Machine-learning estimates, not calculations

surrogate r²SCAN+rVV10 run on Pt2Si(101) (I4/mmm)/YPO4(100) (I41/amd) (remark: this method failed a lab check: work of separation) finished: separation work = 0.64 J m-2
surrogate r²SCAN+rVV10 run on Ir(100) (Fm-3m)/In4Se3(010) (Pnnm) (remark: this method failed a lab check: work of separation) finished: separation work = 1.56 J m-2
surrogate r²SCAN+rVV10 run on LaZn5(10-10) (P6/mmm)/LaSeF(10-12) (P63/mmc) (remark: this method failed a lab check: work of separation) finished: separation work = 1.68 J m-2
surrogate r²SCAN+rVV10 run on SrV2O6(001) (Pnma)/CdF2(111) (Fm-3m) finished: separation work = 0.81 J m-2
surrogate r²SCAN+rVV10 run on RuAl(100) (Pm-3m)/TaRu(111) (P4/mmm) finished: separation work = 6.41 J m-2
surrogate r²SCAN+rVV10 run on Nb3Si2(100) (P4/mbm)/RbBr(110) (Fm-3m) (remark: this method failed a lab check: work of separation) finished: separation work = 0.88 J m-2
surrogate r²SCAN+rVV10 run on WB(001) (I41/amd)/Pd3S(111) (Cmcm) finished: separation work = 3.67 J m-2
surrogate r²SCAN+rVV10 run on Al2SiO5(001)/Ir(001) interface (remark: this method failed a lab check: a work of adhesion's change between two substrates) finished: ideal work of separation (W_sep) = 1.28 J m-2
surrogate r²SCAN+rVV10 run on ScPd3(111) (Pm-3m)/YP(100) (Fm-3m) finished: separation work = 2.07 J m-2
surrogate r²SCAN+rVV10 run on P63/mmc Zn(0001) on Pm-3m ScRh3(111) finished: separation work = 2.98 J m-2
surrogate r²SCAN+rVV10 run on Fm-3m TiN(100) on R-3m RbLuS2(10-14) (remark: this method failed a lab check: work of separation) finished: separation work = 0.67 J m-2
surrogate r²SCAN+rVV10 run on Hf5Ge3(10-10) (P63/mcm)/Th(100) (Fm-3m) finished: separation work = 2.94 J m-2
surrogate r²SCAN+rVV10 run on MoP(10-10) (P-6m2)/CuAl2(101) (I4/mcm) finished: separation work = 2.12 J m-2
surrogate r²SCAN+rVV10 run on Pd3B(001) (Pnma)/LaSn3(110) (Pm-3m) finished: separation work = 2.24 J m-2
surrogate r²SCAN+rVV10 run on Nb(110) on WSi-ended W5Si3(110) (W5Si3 structure) (remark: this method has passed no lab check, and failed one on pairs that react) finished: ideal work of separation (W_sep) = 4.77 J m-2
surrogate r²SCAN+rVV10 run on Im-3m Na(110) on Pm-3m CsBr(100) (remark: this method failed a lab check: work of separation) finished: separation work = 0.2 J m-2
surrogate r²SCAN+rVV10 run on Nb2O5(001) (C2/c)/AlN(10-10) (P63mc) finished: separation work = 1.6 J m-2
surrogate r²SCAN+rVV10 run on LiCl(001)/V(110) interface (remark: this method failed a lab check: a work of adhesion's change between two substrates) finished: ideal work of separation (W_sep) = 0.46 J m-2
surrogate r²SCAN+rVV10 run on VN(100) (Fm-3m)/MoSi2(001) (I4/mmm) finished: separation work = 1.89 J m-2
surrogate r²SCAN+rVV10 run on TaMoN(001) (P4/nmm)/HfH2(112) (I4/mmm) finished: separation work = 2.13 J m-2
surrogate r²SCAN+rVV10 run on I-42d ZnSnP2(100) on I4mm BaSrTi2O6(110) [perovskite (100)] finished: separation work = 0.55 J m-2
surrogate r²SCAN+rVV10 run on Fm-3m Ir2P(111) on Fm-3m KBr(100) (remark: this method failed a lab check: work of separation) finished: separation work = 0.44 J m-2
surrogate r²SCAN+rVV10 run on V3B2(100) (P4/mbm)/TaB(001) (Cmcm) finished: separation work = 5.22 J m-2
surrogate r²SCAN+rVV10 run on ScSe(100) (Fm-3m)/CsPbF3(100) (Pm-3m) (remark: this method failed a lab check: work of separation) finished: separation work = 0.55 J m-2